Surrogate-model predictions

1. film of Cu2SnTe3(101) (Imm2) on CaF2(111) (Fm-3m): ML-predicted r²SCAN+rVV10 (remark: this method failed a lab check: work of separation) separation work 0.22 J m⁻²
2. film of ZrRh3(110) (Pm-3m) on Mg2GeO4(110) (Fd-3m): ML-predicted r²SCAN+rVV10 (remark: this method failed a lab check: work of separation) separation work 2.68 J m⁻²